Predictions of a model fitted to DFT:

ML-r2SCAN predicts that the (111) face of Ni2PtO4 [Cmce] has a surface energy of 1.56 J/m^2. ML-r2SCAN with HSE06 band edges gives TiZn3 deposited on Si(110) (remark: this method failed a lab check) an n-type Schottky barrier of 0.34 eV. ML-r2SCAN predicts that La7ThIn8As4 [Amm2] has a plasma energy of 2.31 eV. ML-r2SCAN predicts that the (100) face of Al6Cu6AgAu [Pnma] has an E_vac − E_F of 4.62 eV. ML-r2SCAN with HSE06 band edges predicts that Br on O's site in PtP2O6 [Pmna] (remark: further charges may be stable) has a (+/0) level relative to the valence band maximum of 2.28 eV. ML-r2SCAN gives Li4Pb3S8 [R-3m] a formation energy per atom of -0.71 eV/atom. ML-r2SCAN gives Ru2ScFe5B2 [P4/mbm] a formation energy per atom of -0.15 eV/atom. ML-r2SCAN+rVV10 predicts that AlTlN2O2F8 [P21] has a bulk elastic modulus of 27.8 GPa.